Surrogate-model predictions

surrogate r2SCAN+rVV10 gives cubic lanthanum nitride (100) with a cubic ruthenium aluminide (100) overlayer (remark: this method failed a lab check: work of separation) a work of separation of 2.73 J/m^2.
surrogate r2SCAN+rVV10 gives ZrO2-terminated barium zirconate (001) with a calcium (111) overlayer (remark: this method failed a lab check: a work of adhesion's change between two substrates) a work of separation of 1.23 J/m^2.
surrogate r2SCAN+rVV10 predicts that tetragonal barium peroxide (110) with a hexagonal Ta3AlC2 (0001) overlayer (remark: this method failed a lab check: work of separation) has a work of separation of 2.03 J/m^2.
surrogate r2SCAN+rVV10 predicts that cubic strontium sulfide (100) with a tetragonal Ba2ZrO4 (001) overlayer has a work of separation of 1.21 J/m^2.
surrogate r2SCAN+rVV10 gives I4/mmm HfH2(112) on Pmn21 Ag3PS4(010) (remark: this method failed a lab check: work of separation) a work of separation of 1.35 J/m^2.
surrogate r2SCAN+rVV10 predicts that monoclinic lanthanum disilicate (011) with an orthorhombic Bi2GeO5 (100) overlayer has a work of separation of 0.85 J/m^2.
surrogate r2SCAN+rVV10 predicts that rhombohedral Ca2PI (0001) with a rhombohedral titanium(III) oxide (0001) overlayer (remark: this method failed a lab check: work of separation) has a work of separation of 0.52 J/m^2.
surrogate r2SCAN+rVV10 predicts that F-43m ZnSe(111)B on R-3m Cs2O(0001) has a work of separation of 0.45 J/m^2.
surrogate r2SCAN+rVV10 predicts that α-cristobalite-structured silica (111) with a palladium (001) overlayer (remark: this method failed a lab check: a work of adhesion's change between two substrates) has a work of separation of 0.85 J/m^2.
surrogate r2SCAN+rVV10 predicts that cubic barium zirconate (100) with an orthorhombic dysprosium chloride (001) overlayer has a work of separation of 0.35 J/m^2.
surrogate r2SCAN+rVV10 predicts that P21/c Pt5Se4(001) on I-4 Ni3P(100) has a work of separation of 1.87 J/m^2.
surrogate r2SCAN+rVV10 gives tetragonal barium titanate (100) with a tetragonal chromium dioxide (100) overlayer (remark: this method failed a lab check: work of separation) a work of separation of 1.74 J/m^2.
surrogate r2SCAN+rVV10 gives cubic CoGa (110) with a cubic BaMoO3 (100) overlayer a work of separation of 2.05 J/m^2.
surrogate r2SCAN+rVV10 gives orthorhombic Y3Ge5 (011) with a cubic yttrium monoselenide (100) overlayer a work of separation of 1.33 J/m^2.
surrogate r2SCAN+rVV10 gives rhombohedral barium hexafluorogermanate (01-12) with a cubic Ta3Al2C (110) overlayer (remark: this method failed a lab check: work of separation) a work of separation of 1.28 J/m^2.
surrogate r2SCAN+rVV10 predicts that orthorhombic strontium pyroniobate (010) with an orthorhombic V3B4 (001) overlayer (remark: this method failed a lab check: work of separation) has a work of separation of 2.12 J/m^2.
surrogate r2SCAN+rVV10 gives P4/nmm CuMnAs(001) on Pa-3 FeS2(100) (remark: this method failed a lab check: work of separation) a work of separation of 1.9 J/m^2.
surrogate r2SCAN+rVV10 predicts that orthorhombic AlGaN2 (010) [wurtzite (10-10)] with a cubic Ca3SnO (110) overlayer has a work of separation of 1.52 J/m^2.
surrogate r2SCAN+rVV10 gives P4/mcc NbTe4(100) on Pm-3m BaZrO3(100) (remark: this method failed a lab check: work of separation) a work of separation of 0.48 J/m^2.
surrogate r2SCAN+rVV10 gives cubic strontium manganite (110) with an orthorhombic gadolinium orthogallate (001) overlayer a work of separation of 2.68 J/m^2.
surrogate r2SCAN+rVV10 predicts that hexagonal BaAg5 (10-10) with a tetragonal titanium aluminide (101) overlayer has a work of separation of 2.1 J/m^2.
surrogate r2SCAN+rVV10 gives P4/mmm TiAl(101) on P-3m1 ZrS2(0001) (remark: this method failed a lab check: work of separation) a work of separation of 1.44 J/m^2.
surrogate r2SCAN+rVV10 predicts that Pm-3n Nb3Au(110) on P4mm PbTiO3(100) (remark: this method failed a lab check: work of separation) has a work of separation of 2.72 J/m^2.
surrogate r2SCAN+rVV10 gives Cd(0001) on Sn-ended SrSnO3(010) (orthorhombic perovskite structure) (remark: this method failed a lab check: a work of adhesion's change between two substrates) a work of separation of 1.06 J/m^2.
surrogate r2SCAN+rVV10 predicts that hexagonal rhenium (0001) with an orthorhombic copper germanide (001) overlayer has a work of separation of 3.44 J/m^2.
surrogate r2SCAN+rVV10 predicts that Fm-3m TbAs(100) on I-42d CuGaSe2(110) (remark: this method failed a lab check: work of separation) has a work of separation of 0.71 J/m^2.
surrogate r2SCAN+rVV10 predicts that monoclinic magnesium tungstate (110) with an orthorhombic titanium monosilicide (110) overlayer (remark: this method failed a lab check: work of separation) has a work of separation of 1.67 J/m^2.
surrogate r2SCAN+rVV10 predicts that MoN-terminated molybdenum mononitride (11−20) with a calcium (001) overlayer (remark: this method has passed no lab check, and failed one on pairs that react) has a work of separation of 2.14 J/m^2.
surrogate r2SCAN+rVV10 predicts that P4/mcc NbTe4(100) on I222 Ag2BaSnS4(001) (remark: this method failed a lab check: work of separation) has a work of separation of 0.44 J/m^2.
surrogate r2SCAN+rVV10 predicts that trigonal lanthanum oxide (01-11) with a cubic chromium (100) overlayer (remark: this method failed a lab check: work of separation) has a work of separation of 1.19 J/m^2.
surrogate r2SCAN+rVV10 predicts that rhombohedral sodium nitrate (0001) with a hexagonal nickel arsenide (10-10) overlayer (remark: this method failed a lab check: work of separation) has a work of separation of 0.22 J/m^2.
surrogate r2SCAN+rVV10 predicts that orthorhombic yttrium chromite (001) with a cubic ErMg (100) overlayer (remark: this method failed a lab check: work of separation) has a work of separation of 3.27 J/m^2.